Approximate values from a learned model for real and hypothetical materials

When MgPt5Zn2 (P4/nmm) is calculated with ML-DFT (r2SCAN), the shear modulus is 73 GPa. We ran ML-r²SCAN+rVV10 on C₁₀H₁₂AgF₃N₂Cl₂ (P-1) and found that its shear modulus is 5 GPa. We ran ML-r²SCAN+rVV10 on Ba₅YO₆ (C2/m) and found that its shear modulus is 46 GPa. When Li₂Ca₂SiTe (R-3m) is calculated with ML-r²SCAN+rVV10, the shear modulus is 30 GPa. We ran ML-r²SCAN+rVV10 on ordered CaSe₀.₇₅S₀.₂₅ (P4/mmm) and found that its shear modulus is 39 GPa. When Ho₃Y₁₃O₂₄ (P1) is calculated with ML-DFT (r2SCAN), the shear modulus is 67 GPa. When RbFe5O8 (P4332) is calculated with ML-r²SCAN+U, the shear modulus is 68 GPa. We ran ML-r²SCAN+rVV10 on KLaSiO₄ (P6₃/mmc) and found that its shear modulus is 38 GPa. We ran ML-DFT (r2SCAN) on K₂SnSi₃As₆ (C2/c) and found that its shear modulus is 18 GPa. We ran ML-r²SCAN+D4 on C₁₃H₁₉Cl₂NO (P-1) and found that its shear modulus is 4.8 GPa. When MgInVO₄ (C2/m) is calculated with ML-r²SCAN+U, the shear modulus is 63 GPa. We ran ML-DFT (r2SCAN) on Sc₃GeGa₂ (P-3m1) and found that its shear modulus is 33 GPa.